Estimates, from a fitted model

Columns: ML-estimated elastic stiffness c_44 [GPa]; ML-estimated total thermal conductivity [W/(m K)]; ML-estimated Young's modulus [GPa]; ML-estimated bulk modulus [GPa]
gallium vanadate (GaVO4) 50, 3.9, 144, 110
GePd3 69, 3.8, 157, 180
P0.4Ta0.6 111, 11, 290, 230
SiTe2Mo5 64, 10, 162, 130
Li0.04Na0.96I 7.7, 1.1, 21.3, 16
Ag0.9Au0.1 48.5, 290, 92, 110
TiGaBr 23.5, 3.4, 66, 39
Ba2C3F7 10.7, 1.7, 34.0, 33
C3FeO6S 10.9, 2.9, 37.7, 27
Mn2.43Fe0.3525C0.1175Ca0.12Al1.98Si3O12 (Ia-3d, cubic) 95, 4.4, 232, 170
Ta0.97W0.03 (Im-3m, cubic) 85, 50, 190, 200
Ni3.04Al0.748O0.132Ta0.08 119, 18, 224, 190
Rb3Gd2Cl9 7.8, 1.0, 24.4, 21
NdPtAu3O8 45.7, 4.3, 119, 120
ZrB1.9Al0.1 241, 90, 486, 230
Br3CdK 9.1, 0.56, 24.4, 20
Ga4S3 30.6, 2.0, 71, 42
Nb0.29W0.71 116, 130, 320, 270
Mg0.59Nb0.41PbO3 (Pm-3m) 71, 1.7, 151, 110
Sn0.02CrB1.98 (P6/mmm, hexagonal) 142, 37, 417, 230
Ta0.74W0.26 81, 52, 218, 220
Fe2.925Ca0.081Mg0.069Al1.9Si3O11.75S0.25 (Ia-3d, cubic) 89, 4.2, 228, 170
MnBeTi 80, 18, 191, 130
Na3SnHgAs3 13.8, 1.0, 39.8, 33